{"compound": "ZnAlSbTe", "space_group": "R3m, rhombohedral", "system": "zinc-site gold (Au_Zn)", "method": "ML-DD-RSH-CAM", "remark": "further charges may be stable", "transition level ε(-1/0) measured from the VBM [eV]": 0.39}
{"compound": "Cu2MgSiTe3S", "space_group": "Cm, monoclinic", "system": "magnesium-site cobalt (Co_Mg)", "method": "ML-r2SCAN+rVV10 with HSE06 band edges", "remark": "further charges may be stable", "transition level ε(-1/0) measured from the VBM [eV]": 1.02}
{"compound": "SrSiN2", "space_group": "Pna2_1, orthorhombic", "system": "silicon-on-nitrogen antisite defect (Si_N)", "method": "ML-hybrid DFT (HSE06)", "remark": "further charges may be stable", "transition level ε(-1/0) measured from the VBM [eV]": 2.06}
{"compound": "BaCuScS3", "space_group": "Cmcm, orthorhombic", "system": "barium-site sodium (Na_Ba)", "method": "ML-r2SCAN with HSE06 band edges", "remark": "further charges may be stable", "transition level ε(-1/0) measured from the VBM [eV]": 0.02}
{"compound": "BaCuScTeS2", "space_group": "Cmcm, orthorhombic", "system": "copper-on-tellurium antisite defect (Cu_Te)", "method": "ML-r2SCAN with HSE06 band edges", "remark": "further charges may be stable", "transition level ε(-1/0) measured from the VBM [eV]": 0.81}
{"compound": "Lu2CdS4", "space_group": "Fd-3m, cubic", "system": "sulfur-site phosphorus (P_S)", "method": "ML-hybrid DFT (HSE06)", "remark": "further charges may be stable", "transition level ε(-1/0) measured from the VBM [eV]": 1.04}
{"compound": "yttrium orthophosphate", "space_group": "I4_1/amd, tetragonal", "system": "oxygen-site nitrogen (N_O)", "method": "ML-r2SCAN with HSE06 band edges", "remark": "further charges may be stable", "transition level ε(-1/0) measured from the VBM [eV]": 2.92}
{"compound": "HfOS", "space_group": "P213", "system": "Zn on Hf's site", "method": "ML-r2SCAN with HSE06 band edges", "remark": "further charges may be stable", "transition level ε(-1/0) measured from the VBM [eV]": 0.73}